Machine-learning estimates, not calculations

formula  method  W_sep [J/m2]
I-42d AgGaSe2(110) on P4/nmm NaMgAs(101)  ML-predicted r2SCAN+rVV10  0.6
AgLaOS(001) covered by Sr₂Ta₂O₇(010)  ML-predicted r2SCAN+rVV10  0.8